# Properties predicted by machine learning for real and hypothetical materials

ML-r2SCAN with HSE06 band edges run on Nb3Ga2 on ZnS(001) (remark: this method failed a lab check) finished: n-type barrier height = 1.2 eV
ML-r2SCAN with HSE06 band edges run on Zr3Au on ZnO(10-10) (remark: this method failed a lab check) finished: n-type barrier height = -0.3 eV
ML-r2SCAN with HSE06 band edges run on LaIr5 on InP(001) (remark: this method failed a lab check) finished: n-type barrier height = 0.2 eV
ML-r2SCAN with HSE06 band edges run on CaAg contact on diamond(110) (remark: this method failed a lab check) finished: n-type barrier height = 4.0 eV
ML-r2SCAN with HSE06 band edges run on Pd₃P contact on H-terminated diamond(001) (remark: this method failed a lab check) finished: n-type barrier height = 4.9 eV
ML-r2SCAN with HSE06 band edges run on CrB on α-Ga2O3(0001) (remark: this method failed a lab check) finished: n-type barrier height = 0.3 eV
ML-r2SCAN with HSE06 band edges run on CaSi₂ contact on GaAs(001) (remark: this method failed a lab check) finished: n-type barrier height = 0.4 eV
ML-r2SCAN with HSE06 band edges run on La₃Se₄ contact on SiGe(001) (remark: this method failed a lab check) finished: n-type barrier height = 0.4 eV
ML-r2SCAN with HSE06 band edges run on Ni₃Sn₄ contact on diamond(110) (remark: this method failed a lab check) finished: n-type barrier height = 4.2 eV
ML-r2SCAN with HSE06 band edges run on VAu2 on GaP(001) (remark: this method failed a lab check) finished: n-type barrier height = 1.3 eV
ML-r2SCAN with HSE06 band edges run on LaSi₂ contact on CdS(0001̄) (remark: this method failed a lab check) finished: n-type barrier height = 0.0 eV
ML-r2SCAN with HSE06 band edges run on Pd5In3 on InP(001) (remark: this method failed a lab check) finished: n-type barrier height = 0.4 eV
ML-r2SCAN with HSE06 band edges run on Ti₂Pd₃ contact on ZnO(101̄0) (remark: this method failed a lab check) finished: n-type barrier height = -0.2 eV
ML-r2SCAN with HSE06 band edges run on RhSn₂ contact on InP(001) (remark: this method failed a lab check) finished: n-type barrier height = 0.4 eV
ML-r2SCAN with HSE06 band edges run on Zr₂Ag contact on Si(110) (remark: this method failed a lab check) finished: n-type barrier height = 0.3 eV
ML-r2SCAN with HSE06 band edges run on CuTe contact on F-terminated diamond(001) (remark: this method failed a lab check) finished: n-type barrier height = 1.5 eV
ML-r2SCAN with HSE06 band edges run on Ti₃Rh₅ contact on diamond(110) (remark: this method failed a lab check) finished: n-type barrier height = 4.3 eV
ML-r2SCAN with HSE06 band edges run on TiP contact on BAs(001) (remark: this method failed a lab check) finished: n-type barrier height = 1.1 eV
ML-r2SCAN with HSE06 band edges run on YIr₂ contact on Si(001), with Ba segregated at the interface (remark: this method failed a lab check) finished: n-type barrier height = 0.4 eV
ML-r2SCAN with HSE06 band edges run on Ti₃Ir contact on ZnO(0001) (remark: this method failed a lab check) finished: n-type barrier height = -0.6 eV
ML-r2SCAN with HSE06 band edges run on ZrMo₂ contact on AlN(0001) (remark: this method failed a lab check) finished: n-type barrier height = 3.0 eV
ML-r2SCAN with HSE06 band edges run on ZrIr₂ contact on InAs(110) (remark: this method failed a lab check) finished: n-type barrier height = -0.5 eV
ML-r2SCAN with HSE06 band edges run on Hf₅Si₃ contact on Si(001), with O segregated at the interface (remark: this method failed a lab check) finished: n-type barrier height = 0.3 eV
ML-r2SCAN with HSE06 band edges run on V₃Rh contact on 3C-SiC(110) (remark: this method failed a lab check) finished: n-type barrier height = 0.4 eV